Machine-learning estimates for known or invented materials (not first-principles results):

Calculations on rhombohedral Lu2Pd5RuW in R3m with ML-DFT (r2SCAN) yield an ε″ (interband, 5 eV) of 8.0.